ML-r2SCAN+rVV10 with HSE06 band edges predicts that Pmc2_1 ScAlN2(010) [wurtzite (10-10)] on top of Pnma MoO3(100) has a conduction band step from MoO3 to ScAlN2 of 2.95 eV.